Rough figures, taken from calculations and perturbed at random

4H-SiC, pair made of B substituting for C and B substituting for C by approximate HSE06 hybrid DFT => association energy (energy released on pairing) for (B<sub>C</sub>-B<sub>C</sub>)<sup>+1</sup> formed from B<sub>C</sub><sup>0</sup> + B<sub>C</sub><sup>+1</sup> 1.17 eV